{"formula": "rutile RuO2(110)/hexagonal MoSe2(0001) stack", "xc": "ML-r2SCAN+rVV10", "interface dipole [eV]": 0.50}
{"formula": "trigonal Sc2C(01-11)/tetragonal InGaP2(112) [zincblende (110)] stack, coincidence cell 3", "xc": "ML-r2SCAN+rVV10", "interface dipole [eV]": -1.29}